A fitted model's guesses for real and hypothetical materials:

HfCoPdZn [I-4m2, No. 119] / ML-r2SCAN / real part of the dielectric constant at a wavelength of 633 nm: 3.8